According to ML-PBEsol+U, BeGe3O7 in P42/mbc has a static dielectric constant of 10.8.
According to ML-HSEsol, GeS4 in Cmc21 has a static dielectric constant of 5.95.
At the ML-r2SCAN+rVV10 and HSE06 level, LuH6As3O6 in R-3 shows a static dielectric constant of 5.27.
At the ML-r2SCAN level, MoNbAlO7 in P41 shows a static dielectric constant of 17.7.
At the ML-r2SCAN level, Al4CaSrO8 in Imm2 shows a static dielectric constant of 10.8.
According to ML-r2SCAN, Gd2CaSiO6 in C2 has a static dielectric constant of 12.5.
According to ML-r2SCAN+U and HSE06, V4FePdO12 in C2 has a static dielectric constant of 9.5.
According to ML-r2SCAN, CdMgBaTe3 in Cmcm has a static dielectric constant of 17.9.